# Output of a DFT surrogate for materials that may not exist

rhombohedral Mg3Sn8SeTe4 in R-3m
functional: ML-r2SCAN
bulk modulus B0: 46.9 GPa

KIr4Se2Br4 in P-42m
functional: ML-r2SCAN
bulk modulus B0: 29.0 GPa